Machine-learning estimates, not calculations

Hf2N2S (0001) on Ba2PbO4 (112)
functional: ML-r²SCAN+rVV10
separation work: 1.7 J/m2